Crystal & Symmetry & Theory & Modulus of rigidity [GPa] \\
\hline
Au3Ga & Immm & ML-r2SCAN & 18.3 \\